Rough figures, taken from calculations and perturbed at random

According to approximate HSE06 hybrid DFT, vacancy-mediated La diffusion on the Al sublattice in Al₂O₃ in R3̄c (corundum, triply negative) (remark: The lowest form has the vacancy as far from the guest as the definition allows, so they may repel, and be kept together only by the definition) has an E_mig for 3D diffusion of 2.4 eV.
At the approximate HSE06 hybrid DFT level, Mg_Hf–Sc_Hf in HfO₂ in Pca2₁ (remark: the host may rearrange around Mg_Hf(+1)) shows a binding energy Eb for Mg_Hf• + Sc_Hf′ -> (Mg_Hf–Sc_Hf)× (> 0 is attractive) of 1.3 eV.